Machine-learning estimates, not calculations

At the surrogate r²SCAN+rVV10 level, a film of Li₂CeP₂(0001) (P3̄m1) on Sn₂S₃(001) (Pnma) shows a work of separation of 0.41 J/m².
According to surrogate r²SCAN+rVV10, P-6m2 WN(10-12) on Cmcm YSi(010) has a work of separation of 2.9 J/m².
According to surrogate r²SCAN+rVV10, Im-3m W(100) on I4/mcm CuAl2(211) has a work of separation of 4.53 J/m².
According to surrogate r²SCAN+rVV10, P63/mmc TiSe(10-10) on Pm-3m LaPd3(100) has a work of separation of 2.1 J/m².